Approximate values from a learned model for real and hypothetical materials (not first-principles results)

1L-PtSe2 supported on TiN (100) was studied in ML-r2SCAN+rVV10, where its rigid work of separation equals 1.02 J m⁻².
Within ML-r2SCAN+rVV10, 1L-SnSe2 supported on VSe2 is found to have a rigid work of separation of 0.25 J m⁻².
1L-InSe supported on ZrC (100) was studied in ML-r2SCAN+rVV10, where its rigid work of separation equals 0.48 J m⁻².
Within ML-r2SCAN+rVV10, 1L-ZrS2 supported on HfSiS is found to have a rigid work of separation of 0.27 J m⁻².
Within ML-r2SCAN+rVV10, 1L-MoSe2 supported on Ti (10-11) is found to have a rigid work of separation of 2.52 J m⁻².
1L-h-BN supported on Sn (100) was studied in ML-r2SCAN+rVV10, where its rigid work of separation equals 0.30 J m⁻².
monolayer GaTe on Zn(0001) was studied in ML-r2SCAN+rVV10, where its rigid work of separation equals 0.35 J m⁻².
Within ML-r2SCAN+rVV10, monolayer h-BN on Co(0001) is found to have a rigid work of separation of 0.86 J m⁻².
1L-WSSe (Se side down) supported on Rh (111) was studied in ML-r2SCAN+rVV10, where its rigid work of separation equals 1.23 J m⁻².
Within ML-r2SCAN+rVV10, 1L-BiOI supported on AuAl2 (111) is found to have a rigid work of separation of 0.34 J m⁻².
Within ML-r2SCAN+rVV10, 1L-GeS supported on In (001) is found to have a rigid work of separation of 0.46 J m⁻².
1L-SnSe2 supported on TiS2 was studied in ML-r2SCAN+rVV10, where its rigid work of separation equals 0.24 J m⁻².
monolayer Sb2Te3 on TiN(110) was studied in ML-r2SCAN+rVV10, where its rigid work of separation equals 1.62 J m⁻².
Within ML-r2SCAN+rVV10, 1L-MoS2 supported on Ni (100) is found to have a rigid work of separation of 1.78 J m⁻².
Within ML-r2SCAN+rVV10, monolayer PtSe2 on As(01-12) is found to have a rigid work of separation of 0.37 J m⁻².
1L-ZrS2 supported on TaN (110) was studied in ML-r2SCAN+rVV10, where its rigid work of separation equals 2.23 J m⁻².
1L-ZrNCl supported on Cd (0001) was studied in ML-r2SCAN+rVV10, where its rigid work of separation equals 0.36 J m⁻².
monolayer HfSe2 on ZrSiS was studied in ML-r2SCAN+rVV10, where its rigid work of separation equals 0.27 J m⁻².
1L-antimonene supported on Ni (111) was studied in ML-r2SCAN+rVV10, where its rigid work of separation equals 1.63 J m⁻².
Within ML-r2SCAN+rVV10, monolayer MoS2 on Ti3C2Cl2 is found to have a rigid work of separation of 0.29 J m⁻².
1L-GeS supported on Ta (100) was studied in ML-r2SCAN+rVV10, where its rigid work of separation equals 5.67 J m⁻².
1L-SnS2 supported on Ru (0001) was studied in ML-r2SCAN+rVV10, where its rigid work of separation equals 6.29 J m⁻².
monolayer GaTe on AuAl2(111) was studied in ML-r2SCAN+rVV10, where its rigid work of separation equals 0.44 J m⁻².
monolayer MoS2 on Ti(11-20) was studied in ML-r2SCAN+rVV10, where its rigid work of separation equals 4.64 J m⁻².